Surrogate-model predictions

[ML-hybrid DFT (HSE06)] α-quartz silica, interstitial C next to interstitial Na (C_i–Na_i): pair binding energy (energy released on pairing) for (C_i–Na_i)[-1] from C_i[-2] + Na_i[+1] = 3.43 eV
[ML-predicted hybrid DFT (HSE06)] polar orthorhombic hafnium oxide [Pca21], S_i migration, charge state 0: migration barrier = 0.97 eV
[ML-predicted hybrid DFT (HSE06)] gallium nitride, C at the N position next to interstitial Cr (C_N–Cr_i): pair binding energy (energy released on pairing) for (C_N–Cr_i)[+3] from C_N[0] + Cr_i[+3] = 1.58 eV
[ML-predicted hybrid DFT (HSE06)] aluminum nitride, Cl at the N position next to interstitial Be (Cl_N–Be_i) (remark: shallow levels aren't counted): (+2/+4) level relative to the valence band maximum = 2.67 eV
[ML-predicted hybrid DFT (HSE06)] cadmium telluride, B at the Cd position next to interstitial Li (B_Cd–Li_i): pair binding energy (energy released on pairing) for (B_Cd–Li_i)[0] from B_Cd[+1] + Li_i[+1] + 2 e⁻ = -0.2 eV
[surrogate hybrid DFT (HSE06)] diamond (carbon), substitutional Zn dopant next to interstitial F (Zn_C–F_i): pair binding energy (energy released on pairing) for (Zn_C–F_i)[-1] from Zn_C[0] + F_i[-1] = 2.03 eV
[ML-DFT (r2SCAN)] zinc-blende ZnS [F-43m], W_i migration, charge state +2: migration barrier = 1.11 eV
[ML-predicted hybrid DFT (HSE06)] ZnTe [F-43m], C on Te's site next to Cu on Zn's site (remark: shallow levels aren't counted): (-2/-1) level relative to the valence band maximum = 0.44 eV